Source of all values: a machine-learned model estimating the named method's output, not calculations or measurements. Some random noise has been added.

For the nearest-neighbour pair of the Sc_i defect and Se at a site normally held by O in bixbyite Sc2O3, the neutral complex binding energy expected from surrogate HSE06 is -0.1 eV.
The interfacial work of separation that surrogate r2SCAN+rVV10 assigns to the Sr(111)-on-W2B(101) (CuAl2 structure) interface carrying a sheet density of 4.1e14 B atoms per cm² (remark: this method has passed no lab check, and failed one on pairs that react) is about 2.2 J/m².
[surrogate r2SCAN] The interfacial work of separation for Ag(111) deposited over 4.4 atoms/nm² of C on Ta3N5(110) (pseudobrookite structure) (remark: not checked against measurements) is about 0.7 J/m².
According to surrogate r2SCAN, the relaxed interfacial work of separation for Pt(001)/tetragonal zirconia-type ZrO2(001) with a sheet density of 1.4e15 B atoms per cm² between film and substrate (remark: not checked against measurements) equals 1.5 J/m2.
Method: surrogate HSE06; property: pair binding energy (neutral charge states, negative if unbound); structure: La2O3 (P-3m1) containing the Li_i defect and substitutional Mg on the La site as nearest neighbours; value: 5.1 eV.
